At the ML-r²SCAN with HSE06's shift level, amorphous Ge9Ta51Se40 (remark: a learned potential made the glass; this method failed a lab check) shows an estimated Tauc gap energy ET of 2.30 eV.

At the ML-r²SCAN level, tetragonal MgIrGa₅ (P4/mmm) shows a bulk modulus K of 91 GPa.

According to ML-r²SCAN, crystalline Ni₃Tc on top of HfSiO₄, with 4.5 O/nm² at the interface (remark: a learned potential made the glass) has an ideal work of separation with unrelaxed surfaces of 1.40 J/m^2.

According to ML-HSE06+SOC, the Hg₀.₀₆₂₅Mg₀.₉₃₇₅S/Cd₀.₄₃₇₅Mg₀.₅₆₂₅S interface, coherently strained to (110)-oriented GaAs (remark: this method failed a lab check) has an electron barrier from Hg₀.₀₆₂₅Mg₀.₉₃₇₅S into Cd₀.₄₃₇₅Mg₀.₅₆₂₅S of -0.29 eV.

At the ML-r²SCAN level, La2Pt5Ga5 (Pmmm) shows a bulk modulus K of 139 GPa.

According to ML-r²SCAN, YHo2Hf3N6 (C2/m) has a bulk modulus K of 228 GPa.

At the ML-r²SCAN level, IrRu on top of Al₂O₃, with 2 O/nm² at the interface (remark: a learned potential made the glass; this method failed a lab check) shows an EWF of 5.05 eV.

According to ML-r²SCAN, Mn2Co4Ga (P4mm) has an estimated Eg of 0.00 eV.

At the ML-r²SCAN with HSE06 band edges level, a Mn-on-Li substitution in orthorhombic LiTlThS₃ (Cmcm) (in the growth that favours it most) (remark: further charges may be stable) shows a defect formation energy at mid-gap of 0.09 eV.

According to ML-r²SCAN+rVV10, quasi-harmonic to first order, Rh3Hg5Ni (P-4m2) has a mean linear thermal expansion coefficient at 300 K from r2SCAN of 13.9 ppm/°C.

At the ML-r²SCAN level, crystalline W3HfN4 on amorphous HfSiO4 with 2 O/nm² between them (remark: a learned potential made the glass) shows an ideal work of separation with unrelaxed surfaces of 1.28 J/m^2.

According to ML-r²SCAN+rVV10, tetragonal Zr₂Ni₂InBi (I-42d) (temperature: 300) has an average lattice thermal conductivity κL at 300 K without isotope scattering (Boltzmann transport equation, r2SCAN) of 10.9 W m-1 K-1.

According to ML-GGA-PBEsol, monoclinic SrMnN₃ (C2/c) has a bulk modulus K of 69 GPa.

According to ML-r²SCAN, hexagonal Co₂GeC (0001) (P6₃/mmc) has an E_vac − EF of 5.12 eV.

At the ML-r²SCAN level, rhombohedral Co₃Ru₄ (R-3m) shows a G of 129 GPa.

At the ML-r²SCAN with HSE06 band edges level, the 6H-SiC(000-1)–VPd₂ interface (remark: this method failed a lab check) shows a Schottky barrier Φn of 1.00 eV.

According to ML-r²SCAN+rVV10, the (210) surface of Cu3PaTe4 (P-43m) has an ionization energy of 4.76 eV.

According to ML-r²SCAN, tetragonal BaCd₄Ge₃ (P4/mmm) has a bulk modulus K of 54 GPa.

At the ML-r²SCAN level, TaBi on top of SiO₂ (remark: a learned potential made the glass; this method failed a lab check) shows an EWF of 4.08 eV.

At the ML-r²SCAN level, the (011) surface of Sr3CaGe2 (Ibam) (from the bulk band edges) shows an ionization energy of 3.04 eV.

At the ML-r²SCAN+rVV10 level, P63/mmc MnBi(10-10) on R-3m Sb(0001) (remark: this method failed a lab check) shows a work of separation W_sep of 0.49 J/m^2.

At the ML-HSE06 level, Sr3SnS4 (Pmmm) shows an estimated Eg of 1.94 eV.

At the ML model of the study of a defect (r²SCAN+rVV10, against HSE06's band edges) level, a H interstitial defect in rhombohedral Bi₂Te₂Se (R-3m) (remark: further charges may be stable) shows a defect formation energy (DFE) with EF at the center of the band gap, under defect-favoring growth conditions of 1.51 eV.

According to ML-r²SCAN+rVV10, a-Al₂₁.₇Si₁₂.₈La₈.₁O₃₁.₆N₂₅.₈ (remark: a learned potential made the glass) has a ρ of 3.90 g/cm³.

According to ML-r²SCAN, rhombohedral Ba₅Bi₆O₁₈ (R3) has a bulk modulus K of 102 GPa.

According to ML-r²SCAN, PbSm2ZrO7 (P-4m2) has a G of 68 GPa.

At the ML-r²SCAN+rVV10 level, a BaB₂Se₆(001)/GaP(100) junction (remark: this method failed a lab check) shows a work of separation W_sep of 0.47 J/m^2.

According to ML-r²SCAN+rVV10, an YB₄(100)/Mg₄Nb₂O₉(0001) junction (remark: this method failed a lab check) has a work of separation W_sep of 2.03 J/m^2.

At the ML-r²SCAN level, cubic boron (100) (Fd-3m) shows an E_surf of 2.87 J/m^2.

According to ML-r²SCAN, monoclinic RbPaTlSe₃O₁₂ (C2) has an estimated Eg of 1.36 eV.

At the ML-RPBE level, pyrochlore terbium pyrogermanate (110) shows an Ead of O using RPBE of 1.74 eV.

According to ML-r²SCAN+rVV10 with HSE06 band edges, Sb₂Te₃ monolayer on a Ru(10-11) electrode (remark: this method failed a lab check) has a Schottky barrier Φn of -0.17 eV.